magnesium beryllium boride (MgBeB14) (Imma) was studied in ML-r²SCAN, where its bulk modulus equals 206 GPa.